These calculated values have been blurred a little, so none is exact

formula  case  method  (−1/−2) charge transition level above the VBM [eV]
4H-silicon carbide  magnesium substituting for silicon  approximate HSE06  0.91